Estimates for ideal, clean interfaces

Calculations on a hcp Os (0001)/trigonal Ag2F (01-11) junction with estimated r²SCAN+rVV10 yield a work of separation of 2.43 J/m². Calculations on a monoclinic As2S3 (010)/orthorhombic BiInO3 (100) junction with estimated r²SCAN+rVV10 yield a work of separation of 0.46 J/m². With estimated r²SCAN+rVV10, we obtain for a fcc Au (100)/B1 NaI (110) junction (remark: this method failed a lab check: work of separation) a work of separation of 0.63 J/m². Calculations on a hexagonal LaZn5 (11-21)/tetragonal Sr4As2O (001) junction with estimated r²SCAN+rVV10 (remark: this method failed a lab check: work of separation) yield a work of separation of 1.4 J/m². With estimated r²SCAN+rVV10, we obtain for P-62m Pd2Si(10-10) on I41/a ZrGeO4(112) (remark: this method failed a lab check: work of separation) a work of separation of 2.06 J/m². Calculations on a hexagonal LaZn5 (10-10)/α-Al (100) junction with estimated r²SCAN+rVV10 yield a work of separation of 2.47 J/m². Calculations on a hexagonal BeO (0001)B/rhombohedral NdAlO3 (0001) junction with estimated r²SCAN+rVV10 yield a work of separation of 1.94 J/m². With estimated r²SCAN+rVV10, we obtain for Pnma PtGe(011) on P63/mmc Ti3Al(10-10) a work of separation of 3.18 J/m². With estimated r²SCAN+rVV10, we obtain for a monoclinic TiO (201)/bcc Na (110) junction a work of separation of 0.87 J/m². With estimated r²SCAN+rVV10, we obtain for the interface between Cr (110) and Al2SiO5 (001) (andalusite structure) (remark: this method failed a lab check: a work of adhesion's change between two substrates) a work of separation of 1.56 J/m². With estimated r²SCAN+rVV10, we obtain for a rhombohedral Ni3Se2 (01-12)/tetragonal PtS (101) junction (remark: this method failed a lab check: work of separation) a work of separation of 1.16 J/m². Calculations on a CrB-type NiB (010)/tetragonal AgInSe2 (110) junction with estimated r²SCAN+rVV10 (remark: this method failed a lab check: work of separation) yield a work of separation of 1.03 J/m².